ML-r2SCANh predicts that CoAs3 in Im-3 has a magnetic moment per atom of 0.000 μB/atom.